Machine-learning estimates, not calculations

Compound, Method, Remark, Work of separation [J/m²]
HfIr3(111) (Pm-3m) on a silver(111) (Fm-3m) substrate, surrogate r²SCAN+rVV10, -, 3.36
InGaO3(0001) (P63/mmc) on a holmium nitride (100) (Fm-3m) substrate, surrogate r²SCAN+rVV10, -, 1.54
palladium silicide (10-10) (P-62m) on a barium trisulfide (100) (P-421m) substrate, surrogate r²SCAN+rVV10, this method failed a lab check: work of separation, 1.25
cadmium selenide (110) (F-43m) on a tribarium silicate (112) (I4/mcm) substrate, surrogate r²SCAN+rVV10, -, 0.68
lanthanum monotelluride (100) (Fm-3m) on a copper diselenide (001) (Pnnm) substrate, surrogate r²SCAN+rVV10, -, 2.11
bismuth oxyfluoride (001) (P4/nmm) on a calcium hydride chloride (001) (P4/nmm) substrate, surrogate r²SCAN+rVV10, -, 0.55
trinickel phosphide (110) (I-4) on a samarium(0001) (P63/mmc) substrate, surrogate r²SCAN+rVV10, -, 3.16
iridium(111)/Sr-ended orthorhombic perovskite-type strontium hafnate (101) interface, surrogate r²SCAN+rVV10, this method failed a lab check: a work of adhesion's change between two substrates, 1.09
lithium arsenide (10-11) (P63/mmc) on an actinium oxybromide (001) (P4/nmm) substrate, surrogate r²SCAN+rVV10, -, 0.28
titanium dioxide (110) (P42/mnm) on a potassium bromide (110) (Fm-3m) substrate, surrogate r²SCAN+rVV10, -, 0.61
Pd3Sn(100) (Pm-3m) on a ZrRh3(100) (Pm-3m) substrate, surrogate r²SCAN+rVV10, -, 4.94
Fm-3m LaS(100) on Im-3m Fe(110), surrogate r²SCAN+rVV10, -, 1.32
VTc(110) (Pm-3m) on a thallium bismuth sulfide (10-11) (R-3m) substrate, surrogate r²SCAN+rVV10, this method failed a lab check: work of separation, 2.18
Cmmm Nb5B6(010) on P6/mmm MgB2(10-11), surrogate r²SCAN+rVV10, -, 3.59
HoRh(110) (Pm-3m) on a gallium phosphate (10-12) (P3121) substrate, surrogate r²SCAN+rVV10, this method failed a lab check: work of separation, 2.67
P21212 Pd7Se4(010) on P4/mmm MnGa(001), surrogate r²SCAN+rVV10, -, 3.28